Sc$_{8}$ZnInCu$_{2}$Rh$_{4}$(010) slab (Pmm2) / ML-r2SCAN / γ$_{surf}$ 1.4 J/m^2
TaMo6Au (Pm-3), (210) surface / ML-r2SCAN / γ$_{surf}$ 2.9 J/m^2